Learned estimates of DFT results for real and hypothetical materials:

ML-r²SCAN run on Na₂SnO₄H₄ [Pna2₁, orthorhombic] finished: stiffness matrix element C44 = 17.7 GPa